Ga14ZnMg4Ca3 (P4/mmm, no. 123)
functional: ML-r2SCAN
bulk modulus B0: 56 GPa

Ru(0001) on TiO2(110) (brookite type)
functional: ML-r²SCAN+rVV10 with HSE06 band edges
Schottky barrier height for electrons: 0.5 eV